Estimates, from a fitted model

Columns: ML-estimated elastic constant C44 [gigapascals]; ML-estimated elastic modulus E [GPa]; ML-estimated volume per atom V₀ [Å³]
CoRh3: 158, 318, 13.24
Na0.38Li0.02WO3: 48.6, 136, 13.00
K3Ni3Ge2Br8Cl9: 6.2, 19.6, 28.1
MnGaCu2: 88, 114, 13.18
Tb3.83Ti1.17Co: 19.4, 58, 24.9
CdCl: 10.3, 25.6, 25.8
EuCuPt: 36.5, 90, 20.1
Ce0.96La0.04O2 (#225): 60, 217, 13.38
Gd0.1Bi1.9O3: 26.2, 79, 16.40
Mn0.98Mg0.008Cu0.002Ca0.01CO3: 43.3, 116, 10.32
Ba2Gd3Re4SbO19: 39.4, 120, 14.30
NiKr: 27.6, 60, 19.07
HfV: 30.9, 85, 18.12
HoGaPb: 36.4, 90, 23.7
CeFe4Ga8: 51, 152, 15.39
MnBCu2: 98, 174, 10.71